At the ML-DFT-r2SCAN level, CuHfSiGe (P4/nmm) shows a universal anisotropy index of 0.34.
According to ML-r2SCAN+rVV10, GaPSe₂S₂ (P1̄) has a universal anisotropy index of 3.4.
At the ML-DFT-r2SCAN level, Pd₂NiHf (P4/mmm) shows a universal anisotropy index of 0.263.
At the ML-DFT-r2SCAN level, AlOBr (P41212) shows a universal anisotropy index of 3.2.
According to ML-DFT-r2SCAN, Cu₂W (Cmcm) has a universal anisotropy index of 0.81.
At the ML-DFT-r2SCAN level, In₂AuMnRh₂Ti₂ (P4̄m2) shows a universal anisotropy index of 3.6.
According to ML-DFT-r2SCAN, ZnInGa2 (P4/mmm) has a universal anisotropy index of 2.32.
At the ML-DFT-r2SCAN level, Ni₃Fe₂₁Sb₁₂S₅ (Cmmm) shows a universal anisotropy index of 0.32.
According to ML-DFT-r2SCAN, Sn₂Zr₄CN (P3̄m1) has a universal anisotropy index of 0.082.
According to ML-DFT-r2SCAN, Cr₄RuIn₃ (Amm2) has a universal anisotropy index of 0.63.
According to ML-DFT-r2SCAN, Ga₂Pt₃Y (P6₃/mmc) has a universal anisotropy index of 0.097.
According to ML-DFT-r2SCAN, Ag₂CoMg₆ (P3̄m1) has a universal anisotropy index of 3.2.